Machine-learning estimates, not calculations

Task: estimate the ML-r2SCAN result for the P–vacancy pair moving on the O sublattice in HfO2 (P2_1/c, monoclinic) (monoclinic, charge state +1).
Answer: migration barrier 2.55 eV

Q: What does ML-predicted HSE06 give for Zr diffusing interstitially in SiC (P6_3mc, hexagonal) (4H, charge state +2)?
A: The migration barrier is 2.36 eV.

Task: estimate the ML-estimated HSE06 result for vanadium migration by the interstitial mechanism in InP (F-43m) (zinc-blende, charge +1).
Answer: migration barrier 1.04 eV

Q: What does surrogate r2SCAN give for the Cr–vacancy pair moving on the Nb sublattice in Nb (Im-3m, cubic) (bcc)?
A: The migration barrier is 1.04 eV.

Task: estimate the ML-predicted r2SCAN result for Sb diffusing interstitially in CdTe (F-43m, cubic) (zinc-blende, charge state +3).
Answer: migration barrier 0.99 eV

Task: estimate the ML-predicted HSE06 result for As migration by the interstitial mechanism in Si3N4 (P63/m) (β-phase, charge +3).
Answer: migration barrier 0.34 eV

Task: estimate the ML-estimated r2SCAN result for Sr migration by the vacancy mechanism in Cu (Fm-3m) (fcc, on Cu's site, paired with a vacancy of Cu).
Answer: migration barrier 1.28 eV

Task: estimate the ML-predicted r2SCAN result for the Sr–vacancy pair moving on the Si sublattice in NiSi (Pnma, orthorhombic) (orthorhombic).
Answer: migration barrier 2.05 eV

Q: What does ML-r2SCAN give for S diffusing interstitially in WSe2 (P6_3/mmc, hexagonal) (bulk 2H, charge state 0)?
A: The migration barrier is 1.09 eV.

Task: estimate the estimated r2SCAN result for Re diffusing interstitially in Ga2O3 (C2/m, monoclinic) (β-phase, charge state +1).
Answer: migration barrier 1.51 eV

Task: estimate the estimated r2SCAN result for the Al–vacancy pair moving on the C sublattice in TaC (Fm-3m, cubic) (rock-salt).
Answer: migration barrier 4.25 eV

Task: estimate the surrogate r2SCAN result for Co diffusing interstitially in Si2N2O (Cmc2_1, orthorhombic) (orthorhombic, charge state +3).
Answer: migration barrier 0.68 eV

Task: estimate the surrogate r2SCAN result for the Si–vacancy pair moving on the As sublattice in GaAs (F-43m, cubic) (zinc-blende, charge state 0).
Answer: migration barrier 2.63 eV

Task: estimate the surrogate r2SCAN result for Bi migration by the interstitial mechanism in ZnO (P63mc) (wurtzite, charge +1).
Answer: migration barrier 0.9 eV

Q: What does ML-estimated HSE06 give for Ta diffusing interstitially in ZrO2 (P4_2/nmc, tetragonal) (tetragonal, charge state +2)?
A: The migration barrier is 2 eV.

Task: estimate the estimated r2SCAN result for Si diffusing interstitially in In2O3 (Ia-3, cubic) (bixbyite, charge state +2).
Answer: migration barrier 1.6 eV